Estimates, from a fitted model

Columns: ML-estimated Vickers hardness [GPa]; ML-estimated formation enthalpy per atom [eV atom⁻¹]; ML-estimated highest phonon frequency [cm⁻¹]
Ag$_2$BeIn$_2$S$_8$Zn$_3$ | 2.65 -0.78 525
KBaPrS$_3$ | 1.86 -2.19 257
WN0.376Br0.564 | 5.8 -0.32 687
Pb$_{0.98}$Fe$_{0.07}$Nb$_{1.93}$Ti$_{0.02}$Ta$_{0.01}$O$_6$ | 4.46 -2.50 906
K$_3$InP$_2$ | 1.57 -0.52 285
Mn2Si2W | 13.3 -0.33 477
Pr$_{0.75}$Ce$_{0.25}$ | 0.483 -0.06 133
Tm$_{0.6}$Sm$_{0.4}$ | 0.72 -0.06 135
Pr4SnRu2Ge4 | 5.2 -0.80 254
NiAsCd$_{0.99}$Zn$_{0.01}$ | 3.95 -0.24 224
Cr$_2$Te | 2.91 -0.17 256
SrSi2Fe2 | 6.8 -0.37 390
ZnSnS$_3$ | 2.36 -0.68 364
SbS | 1.00 -0.27 302
HfIrWC$_3$ | 17.2 -0.37 801
Nb$_{2.25}$Ta$_{0.75}$Sn$_{0.9}$ | 5.9 -0.17 220